These calculated values have been blurred a little, so none is exact

{"compound": "monoclinic zirconium dioxide", "space_group": "P21/c", "system": "Ti atom occupying a Zr lattice site adjacent to a La atom occupying a Zr lattice site", "method": "approximate HSE06", "(0/-) charge transition level above the VBM [eV]": 0.82}
{"compound": "aluminum oxide", "space_group": "R-3c", "system": "migration of the Si(Al)–V(Al) pair, corundum, 2- charge state", "method": "approximate r2SCAN", "migration energy in the (0 0 1) plane [eV]": 2.26}
{"compound": "hexagonal lanthana", "space_group": "P-3m1", "system": "vacancy on the O sublattice adjacent to a Si atom occupying a La lattice site", "method": "approximate HSE06", "(3+/2+) charge transition level above the VBM [eV]": 3.97}
{"compound": "quartz (silicon dioxide)", "space_group": "P3221", "system": "oxygen divacancy", "method": "approximate HSE06", "E_b (energy released on pairing) for (V(O)–V(O))^{0} formed from V(O)^{0} + V(O)^{0} [eV]": 0.15}